{"compound": "Sr0.5Pb0.5Sn0.75Ti0.25O3/PbSn0.75Ti0.25O3 heterostructure on LaInO3(001)", "method": "an ML model of a dielectric-dependent hybrid with spin–orbit coupling", "remark": "this method failed a lab check", "Ev(Sr0.5Pb0.5Sn0.75Ti0.25O3) - Ev(PbSn0.75Ti0.25O3) [eV]": -0.07}
{"compound": "Ga2Hf3 (111) surface", "space_group": "P4/mbm", "method": "ML-r²SCAN", "WF [eV]": 4.14}